{"compound": "triclinic Mg8V5O16", "space_group": "P1", "method": "ML-r2SCAN+U", "ratio of bulk modulus to shear modulus": 1.87}
{"compound": "AgCuMgSnTe4", "space_group": "I-4", "system": "at 300 K", "method": "ML-r2SCAN+rVV10", "percentage of κ_lat carried by phonon coherences": 3.2}
{"compound": "tetragonal Na2InBr5", "space_group": "I4mm", "method": "ML-r2SCAN+rVV10", "calculated density [g/cm^3]": 3.64}
{"compound": "CaPd4O5", "space_group": "P42/mmc", "method": "ML-r²SCAN", "calculated density [g/cm^3]": 7.14}
{"compound": "tetragonal Ga3AlP4", "space_group": "I-42m", "system": "C interstitial", "method": "ML-r2SCAN, against HSE06's band edges", "depth ΔE of the deepest defect level from the closer of E_c and E_v [eV]": 0.91}
{"compound": "monoclinic CaZnP2O6", "space_group": "C2", "method": "ML-DD-r2SCANH with spin-orbit coupling", "offset of the lowest direct gap above the band gap computed with DD-r²SCANH [eV]": 0.236}
{"compound": "Ca(111) coating on rhombohedral perovskite-structured LaAlO3(10−10)", "method": "ML-r2SCAN+rVV10", "remark": "this method failed a lab check", "adhesion energy W_ad (capped at twice the metal's surface energy) [J/m^2]": 1.06}
{"compound": "cubic Co4RhAl", "space_group": "F-43m", "method": "ML-r²SCAN", "reflectance at a wavelength of 650 nm [%]": 61.8}
{"compound": "hexagonal Be2HfN2", "space_group": "P6_3/mmc", "method": "ML-r²SCAN", "total magnetic moment per atom [μB/atom]": 0.000}
{"compound": "Rb5Hf2F13", "space_group": "C2/m", "method": "ML-r2SCAN+U", "calculated density [g/cm^3]": 4.71}
{"compound": "tetragonal Ca2AgAl4Si3", "space_group": "P-4m2", "method": "ML-r²SCAN", "absorption cross section per particle volume (C_abs/V) for a small sphere immersed in water, 700 to 1350 nm [μm²/μm³]": 5.18}
{"compound": "monoclinic Ga3Sn2Pd3", "space_group": "Cm", "method": "ML-r²SCAN", "cohesive energy E_c including the spin-orbit interaction [eV atom⁻¹]": 3.67}